Surrogate-model predictions

zinc-blende GaAs, vacancy-assisted diffusion of substitutional fluorine on arsenic sites, triply positive
functional: ML-DFT (r2SCAN)
migration barrier: 2.25 eV

wurtzite AlN, potassium–calcium defect pair (K_i–Ca_Al)
functional: estimated hybrid DFT (HSE06)
E_bind (> 0 is attractive) for neutral pair from neutral constituents: 5.36 eV

α-Al2O3 (R-3c), Fe on Al's site next to interstitial Co
functional: ML-hybrid DFT (HSE06)
E_bind (> 0 is attractive) for (Fe_Al–Co_i)[2+] from Fe_Al[0] + Co_i[2+]: 0.33 eV

BN (F-43m), tantalum–tin defect pair (Ta_B–Sn_B)
functional: ML-predicted hybrid DFT (HSE06)
E_bind (> 0 is attractive) for (Sn_B–Ta_B)[3+] from Sn_B[+] + Ta_B[2+]: -1.35 eV